Surrogate-model predictions

zircon-type hafnium silicate in I4_1/amd, C–vacancy pair moving on the O sublattice, q=+2; ML-r²SCAN; migration barrier: 2.41 eV
tetragonal zirconia in P4_2/nmc, Be–vacancy pair moving on the Zr sublattice, q=-6; ML-estimated r²SCAN; migration barrier: 2.08 eV
4H-silicon carbide in P6_3mc, Cl–vacancy pair moving on the Si sublattice, q=+1; ML-HSE06; migration barrier: 6.21 eV
fcc nickel in Fm-3m, I–vacancy pair moving on the Ni sublattice; ML-r²SCAN; migration barrier: 1.38 eV
ZnSe in F-43m, Pt migration by the interstitial mechanism, zinc-blende, charge 0; ML-predicted r²SCAN; migration barrier: 0.71 eV
rutile tin dioxide in P4_2/mnm, Sb diffusing interstitially, q=+1; estimated r²SCAN; migration barrier: 0.69 eV
bulk 2H-tungsten diselenide in P6_3/mmc, B diffusing interstitially, q=+1; surrogate r²SCAN; migration barrier: 1.04 eV
GaP in F-43m, Ta migration by the interstitial mechanism, zinc-blende, charge +2; estimated r²SCAN; migration barrier: 1.68 eV